| crystal | symmetry | method | estimated energy band gap [eV] |
|---|---|---|---|
| La10S10I5Br2Cl3 | P-1 | ML-HSE | 3.36 |
| Mg7NbSi2N9 | P21/m | ML-HSE | 2.90 |
| monoclinic C₁₃H₁₅ClO₃ | P2₁, No. 4 | ML-HSE | 4.66 |
| ScTe13Si17P | Pm | ML-HSE | 0.27 |
| monoclinic Ac₅O₁₂Pd₂ | C2/m, No. 12 | ML-HSE | 0.00 |
| Cs7Pb4CuI16 | Pm | ML-HSEsol | 2.64 |
| triclinic Br₃₀Cs₂Hg₄In₃Li₅Zr₃ | P1̄, No. 2 | ML-HSE | 2.58 |
| orthorhombic Br₄Fr₂Zn | Cmmm, No. 65 | ML-HSE | 4.56 |